These calculated values have been blurred a little, so none is exact

crystal; symmetry; system; functional; (−2/−3) CTL above the VBM [eV]
wurtzite GaN; P63mc; Li on Ga's site next to Mg on Ga's site; approximate HSE06; 2.41